Machine-learning estimates, not calculations

| formula | space group | system | functional | result |
|---|---|---|---|---|
| elemental silicon | - | Cr_Si-H_i associate | surrogate HSE06 | E_bind (neutral pair from neutral constituents, energy released on pairing) 1.2 eV |
| monoclinic hafnium(IV) oxide | P21/c, No. 14 | Lu_Hf-Te_O associate | surrogate HSE06 | E_bind (neutral pair from neutral constituents, energy released on pairing) 1.97 eV |
| quartz (silicon(IV) oxide) | P3221, No. 154 | Ag_Si-Sn_Si associate | ML-predicted HSE06 | E_bind (Ag_Si′′′ + Sn_Si^{×} ⇌ (Ag_Si–Sn_Si)′′′, energy released on pairing) 0.18 eV |
| 4H-SiC | P63mc | In on C's site next to interstitial O | ML-predicted HSE06 | E_bind (neutral pair from neutral constituents, energy released on pairing) 0.89 eV |
| bixbyite diindium trioxide | Ia-3, No. 206 | Cd_In-Y_In associate | ML-predicted HSE06 | E_bind (EF at the CBM, energy released on pairing) 0.05 eV |
| wurtzite GaN | P63mc | Al on Ga's site next to Re on Ga's site | ML-HSE06 | E_bind (Al_Ga^{×} + Re_Ga^{×} ⇌ (Al_Ga–Re_Ga)^{×}, energy released on pairing) 0.02 eV |
| zinc-blende GaAs | F-43m | Al on Ga's site next to interstitial Li | ML-HSE06 | E_bind (Al_Ga^{×} + Li_i^{•} ⇌ (Al_Ga–Li_i)^{•}, energy released on pairing) -0.06 eV |